At the ML-r2SCAN with HSE06 band edges level, nitrogen at the oxygen position in HfZnO₃ [#61] (under the most favorable growth conditions for the defect) (remark: further charges may be stable) shows a defect formation enthalpy with the Fermi energy at midgap of 2.19 eV. According to ML-r2SCAN with HSE06 band edges, tin at the bismuth position in PtCuBiS₃ [#19] (under the most favorable growth conditions for the defect) (remark: further charges may be stable) has a defect formation enthalpy with the Fermi energy at midgap of 0.38 eV. According to an ML model of the study of a defect (r2SCAN, against HSE06's band edges), hydrogen in an interstitial position in Ag₃Ge₅P₆ [#217] (remark: further charges may be stable) has a defect formation energy at mid-gap under the most favorable growth conditions of 1.47 eV. At the ML model of the study of a defect (r2SCAN, against HSE06's band edges) level, aluminum at the silicon position in CdCu₂SiSSe₃ [#8] (remark: further charges may be stable) shows a defect formation energy at mid-gap under the most favorable growth conditions of 0.33 eV. At the ML-r2SCAN with HSE06 band edges level, Ni on Ti's site in Ca2Ti3O8 [P63mc] (in the growth that favours it most) (remark: further charges may be stable) shows a defect formation enthalpy with the Fermi energy at midgap of 0.89 eV. At the ML-r2SCAN+rVV10 with HSE06 band edges level, a selenium vacancy defect in In₂ZnSe₂S₂ [#1] (under the most favorable growth conditions for the defect) (remark: further charges may be stable) shows a defect formation enthalpy with the Fermi energy at midgap of 1.42 eV. According to an ML model of the study of a defect (r2SCAN, against HSE06's band edges), interstitial Rh in Na5SbO5 [C2/m] (remark: further charges may be stable) has a defect formation energy at mid-gap under the most favorable growth conditions of 3.07 eV. According to ML-r2SCAN with HSE06 band edges, magnesium at the indium position in InBi₂AgS₅ [#36] (under the most favorable growth conditions for the defect) (remark: further charges may be stable) has a defect formation enthalpy with the Fermi energy at midgap of -0.06 eV. According to ML-r2SCAN with HSE06 band edges, hydrogen in an interstitial position in NiScSb [#216] (under the most favorable growth conditions for the defect) (remark: further charges may be stable) has a defect formation enthalpy with the Fermi energy at midgap of 1.62 eV. At the ML-r2SCAN+rVV10 with HSE06 band edges level, hydrogen in an interstitial position in Mg₂TeS [#8] (under the most favorable growth conditions for the defect) (remark: further charges may be stable) shows a defect formation enthalpy with the Fermi energy at midgap of 1.71 eV. According to ML-r2SCAN+rVV10 with HSE06 band edges, chlorine at the selenium position in SrTeSe₂ [#6] (under the most favorable growth conditions for the defect) (remark: further charges may be stable) has a defect formation enthalpy with the Fermi energy at midgap of 0.74 eV. According to ML-r2SCAN with HSE06 band edges, aluminum at the magnesium position in MgBa₂Ge₂O₇ [#113] (under the most favorable growth conditions for the defect) (remark: further charges may be stable) has a defect formation enthalpy with the Fermi energy at midgap of -1.00 eV. At the ML-r2SCAN with HSE06 band edges level, aluminum at the zinc position in Zn₃CaO₄ [#8] (under the most favorable growth conditions for the defect) (remark: further charges may be stable) shows a defect formation enthalpy with the Fermi energy at midgap of -1.25 eV. According to ML-r2SCAN with HSE06 band edges, interstitial Sr in RaSrO2 [Pnma] (in the growth that favours it most) (remark: further charges may be stable) has a defect formation enthalpy with the Fermi energy at midgap of 2.59 eV. At the ML-r2SCAN+rVV10 with HSE06 band edges level, Pt on S's site in Li4Ti3S8 [R-3m] (in the growth that favours it most) (remark: further charges may be stable) shows a defect formation enthalpy with the Fermi energy at midgap of 1.46 eV. According to ML-r2SCAN with HSE06 band edges, a silicon antisite on the aluminum site in Al₂MgSiN₄ [#121] (under the most favorable growth conditions for the defect) (remark: further charges may be stable) has a defect formation enthalpy with the Fermi energy at midgap of -0.75 eV.